Values estimated by a neural network (not calculations).

[ML-r2SCAN] intermetallic Sr2MgIn16 (space group R3m), (02-21)-oriented surface: γ_surf = 0.4 J m-2
[ML-r2SCAN] amorphous CuFeZrP (atomic ratio Cu:Fe:Zr:P = 43:26:17:14) (remark: a learned potential made the glass): dens. = 7.5 g/cc
[an ML model of a dielectric-dependent hybrid+SOC] LaGa0.25Sc0.75O3–PbTiO3 heterointerface on LaScO3(001) (remark: this method failed a lab check): conduction band lineup (second layer measured from the first layer) = -2.9 eV
[ML-r2SCAN+rVV10] rhombohedral Ni3Se2(10-11) on cubic ZnAl2S4(110) (remark: this method failed a lab check): ideal work of separation = 0.5 J m-2
[ML-r2SCAN+rVV10 with HSE06 band edges] monolayer WSSe (Se side down) supported on NbSe2 (remark: this method failed a lab check): n-type barrier height = 2.0 eV
[ML-r2SCAN with HSE06's shift] amorphous AgGeTe (atomic ratio Ag:Ge:Te = 47:27:26) (remark: a learned potential made the glass; this method failed a lab check): predicted band gap energy by the Tauc method = 0.7 eV
[ML-r2SCAN] Li2ZnGeS4 (space group Pc), at 300 K: κL (isotopically pure) = 8 W/m·K
[ML-r2SCAN] intermetallic Ho2Ir2Pd (space group Immm), (101)-oriented surface: γ_surf = 1.6 J m-2
[ML-r2SCAN] strontium neodymium oxide (Sr2Nd2O5) (space group P4/mmm): electronic dielectric permittivity εel (r2SCAN meta-GGA) = 3.9
[ML-r2SCAN] crystalline TiZn in contact with HfO2 (remark: a learned potential made the glass; this method failed a lab check): effective work function = 3.7 eV
[ML-HSE06+SOC] InAlP (75% In)–In0.1875Al0.75Ga0.0625As0.625Sb0.375 heterointerface on InP(001) (remark: this method failed a lab check): conduction band lineup (second layer measured from the first layer) = 0.4 eV
[ML-r2SCAN] Mn9Fe17Si3N26 (space group C2/m): bulk modulus B = 192 GPa